Learned estimates of DFT results for possibly hypothetical materials (not first-principles results)

[ML-r2SCAN+rVV10] Ag1 As2 Cs3 Hg1 Pd1 (Pmm2), T/K = 300: isotopically pure lattice thermal conductivity = 0.52 W/(m K)
[ML-r2SCAN+rVV10] Mg30 Se32 Sn1 (Amm2), T/K = 300: isotopically pure lattice thermal conductivity = 5.2 W/(m K)